Machine-learning estimates, not calculations

I4/mcm Ta2Si(101) on Fm-3m BaO(100); ML-r²SCAN+rVV10 (remark: this method failed a lab check: work of separation); work of separation W_sep: 1.76 J m⁻²
P-3m1 Zr5Te6(10-11)/Fm-3m Co2MnGa(110); ML-r²SCAN+rVV10; work of separation W_sep: 1.68 J m⁻²